Estimates for ideal, clean interfaces

With estimated r²SCAN+rVV10, we obtain for a film of TbMg (110) [Pm-3m] on Ni3P (100) [I-4] a W_sep of 3.32 J m-2.
With estimated r²SCAN+rVV10, we obtain for a film of Cr5B3 (101) [I4/mcm] on NbRh3 (100) [Pm-3m] a W_sep of 5.54 J m-2.
With estimated r²SCAN+rVV10, we obtain for P4/nmm BaHCl(001) on P212121 BeO2H2(001) a W_sep of 0.6 J m-2.
Calculations on a film of LaRu2 (100) [Fd-3m] on SrRuO3 (100) [Pnma] with estimated r²SCAN+rVV10 yield a W_sep of 3.16 J m-2.
Calculations on a film of PaIr3 (100) [Pm-3m] on LaSF (101) [P4/nmm] with estimated r²SCAN+rVV10 (remark: this method failed a lab check: work of separation) yield a W_sep of 2.08 J m-2.
Calculations on a film of Cu3Au (100) [Pm-3m] on CuGaS2 (101) [I-42d] with estimated r²SCAN+rVV10 (remark: this method failed a lab check: work of separation) yield a W_sep of 1.66 J m-2.
Calculations on a film of MgAl2O4 (110) [Fd-3m] on BeS (110) [F-43m] with estimated r²SCAN+rVV10 yield a W_sep of 1.45 J m-2.
Calculations on a film of CoGa3 (111) [P42/mnm] on WSe2 (0001) [P63/mmc] with estimated r²SCAN+rVV10 (remark: this method failed a lab check: work of separation) yield a W_sep of 0.63 J m-2.
Calculations on a film of NdSb (100) [Fm-3m] on Ca2Ta2O7 (100) [Fd-3m] with estimated r²SCAN+rVV10 (remark: this method failed a lab check: work of separation) yield a W_sep of 1.02 J m-2.
With estimated r²SCAN+rVV10, we obtain for a film of YSi2 (001) [I41/amd] on TiO2 (112) [I41/amd] (remark: this method failed a lab check: work of separation) a W_sep of 0.8 J m-2.
With estimated r²SCAN+rVV10, we obtain for a film of HfRu (110) [Pm-3m] on V (110) [Im-3m] a W_sep of 4.71 J m-2.
Calculations on a film of Zr2Si (001) [I4/mcm] on LaPd3 (100) [Pm-3m] with estimated r²SCAN+rVV10 yield a W_sep of 4.48 J m-2.